| formula | symmetry | system | theory | remark | ε(0/1−) − E<sub>v</sub> [eV] |
|---|---|---|---|---|---|
| In<sub>4</sub>Co<sub>3</sub>GeTe<sub>2</sub>Se<sub>6</sub> | I-42d | point defect Se<sub>In</sub> | ML-DFT-HSE06 | further charges may be stable | 0.59 |
| K<sub>3</sub>CoSb<sub>2</sub> | C2/c | point defect Sb<sub>i</sub> | ML-DFT-HSE06 | further charges may be stable | 0.80 |
| Lu<sub>8</sub>Zr<sub>3</sub>Sn<sub>3</sub>O<sub>24</sub> | Pba2 | point defect V<sub>O</sub> | ML-r²SCAN with HSE06 band edges | further charges may be stable | 4.53 |
| PdGeS<sub>3</sub> | C2/m | point defect Br<sub>S</sub> | ML-r²SCAN+rVV10 with HSE06 band edges | further charges may be stable | 1.89 |
| zinc diarsenide | Pna2<sub>1</sub> | point defect V<sub>As</sub> | ML-r²SCAN with HSE06 band edges | further charges may be stable | 0.83 |
| Au3AlO6 | P-1 | N on O's site | ML-r²SCAN with HSE06 band edges | further charges may be stable | 2.18 |
| ordered Hg<sub>0.25</sub>Zn<sub>0.75</sub>Te | Pmn2<sub>1</sub> | point defect Pt<sub>Zn</sub> | ML-DFT-HSE06 | further charges may be stable | 0.83 |
| Ca<sub>3</sub>LaN<sub>3</sub> | P2<sub>1</sub>/c | point defect N<sub>i</sub> | ML-r²SCAN with HSE06 band edges | further charges may be stable | 1.34 |
| AgY2PSe2 | I-4m2 | Ag vacancy | ML-DD-RSH-CAM | further charges may be stable | 0.01 |
| ordered W<sub>0.5</sub>Mo<sub>0.5</sub>S<sub>2</sub> | P-6m2 | point defect H<sub>i</sub> | ML-DD-RSH-CAM | further charges may be stable | 1.27 |
| BeS | F-43m | Li on Be's site | ML-DFT-HSE06 | further charges may be stable | 0.47 |
| Lu2Sn2O7 | Fd-3m | F on O's site | ML-DFT-HSE06 | further charges may be stable | 4.06 |
| BaGa<sub>2</sub>Si<sub>2</sub>O<sub>8</sub> | C2/c | point defect K<sub>Ba</sub> | ML-DD-RSH-CAM | further charges may be stable | 2.49 |
| CoH4Br3N | Pbca | N vacancy | ML-r²SCAN with HSE06 band edges | further charges may be stable | 1.87 |
| Sr2GaAlSe5 | Cmc21 | Li on Sr's site | ML-r²SCAN+rVV10 with HSE06 band edges | further charges may be stable | 0.51 |
| Li<sub>2</sub>SnTe<sub>2</sub>S | Cmc2<sub>1</sub> | point defect Li<sub>Sn</sub> | ML-r²SCAN+rVV10 with HSE06 band edges | further charges may be stable | 0.89 |
| NaLi<sub>4</sub>AuO<sub>4</sub> | C2/m | point defect Nb<sub>Na</sub> | ML-DD-RSH-CAM | further charges may be stable | 4.46 |
| caesium lead bromide | P6<sub>3</sub>/mmc | point defect Se<sub>Br</sub> | ML-DD-RSH-CAM | further charges may be stable | 1.51 |
| RbZn<sub>2</sub>(BO<sub>3</sub>)Cl<sub>2</sub> | R32 | point defect Be<sub>B</sub> | ML-DFT-HSE06 | further charges may be stable | 1.24 |
| Li<sub>2</sub>SrCu<sub>2</sub>N<sub>2</sub> | P-4 | point defect Cu<sub>N</sub> | ML-DFT-HSE06 | further charges may be stable | 1.01 |
| LaB<sub>5</sub>O<sub>12</sub> | R-3m | point defect N<sub>O</sub> | ML-r²SCAN with HSE06 band edges | further charges may be stable | 2.90 |
| calcium metagermanate | P-1 | point defect Ni<sub>Ge</sub> | ML-DFT-HSE06 | further charges may be stable | 1.74 |
| Mg<sub>2</sub>ZnSeS<sub>2</sub> | Cmc2<sub>1</sub> | point defect As<sub>S</sub> | ML-r²SCAN with HSE06 band edges | further charges may be stable | 1.65 |
| strontium orthogermanate | P2<sub>1</sub>/c | point defect Fe<sub>Ge</sub> | ML-DFT-HSE06 | further charges may be stable | 2.29 |
| ZnSn(AlO3)2 | R-3 | Mg on Al's site | ML-r²SCAN with HSE06 band edges | further charges may be stable | 1.28 |
| LaSmPb<sub>2</sub>S<sub>2</sub>O<sub>5</sub> | P-1 | vanadium atom occupying a Pb lattice site | ML-DFT-HSE06 | further charges may be stable; 4f levels left out | 2.43 |
| Ge<sub>2</sub>BP | I-42d | point defect B<sub>i</sub> | ML-DFT-HSE06 | further charges may be stable | 0.66 |
| ordered CdGe<sub>0.5</sub>Si<sub>0.5</sub>As<sub>2</sub> | I-4 | point defect Al<sub>Si</sub> | ML-r²SCAN+rVV10 with HSE06 band edges | further charges may be stable | 0.01 |
| Li3Lu3Te2O12 | Ia-3d | Nb on Li's site | ML-DFT-HSE06 | further charges may be stable | 4.53 |
| CaB4O7 | Pmn21 | Sn on B's site | ML-DFT-HSE06 | further charges may be stable | 5.10 |
| Ba<sub>2</sub>Sn | Pnma | point defect K<sub>Ba</sub> | ML-r²SCAN with HSE06 band edges | further charges may be stable | 0.00 |
| NbS3 | P21/c | interstitial H | ML-DFT-HSE06 | further charges may be stable | 0.70 |